# Machine-learning estimates

ML-HSE06 + spin-orbit coupling run on AlGaSb (12.5% Al)/Al₀.₉₃₇₅Ga₀.₀₆₂₅As₀.₀₆₂₅Sb₀.₉₃₇₅ interface (substrate: InAs₀.₇₅P₀.₂₅(001)) finished: estimated bandgap of Al₀.₉₃₇₅Ga₀.₀₆₂₅As₀.₀₆₂₅Sb₀.₉₃₇₅ = 1.4 eV
ML-HSE06 + spin-orbit coupling run on In0.0625Al0.5625Ga0.375As/GaP on GaAs(001) finished: estimated bandgap of GaP = 1.6 eV
ML-HSE06 + spin-orbit coupling run on CdSe/ZnSTe (68.75% Te) interface (substrate: Zn₀.₁₂₅Cd₀.₈₇₅Se(001)) finished: estimated bandgap of ZnS₀.₃₁₂₅Te₀.₆₈₇₅ = 1.6 eV
ML-HSE06 + spin-orbit coupling run on ZnMgS (6.25% Zn)/Al₀.₄₃₇₅Ga₀.₅₆₂₅As₀.₈₁₂₅Sb₀.₁₈₇₅ interface (substrate: GaAs(110)) finished: estimated bandgap of Al₀.₄₃₇₅Ga₀.₅₆₂₅As₀.₈₁₂₅Sb₀.₁₈₇₅ = 1.5 eV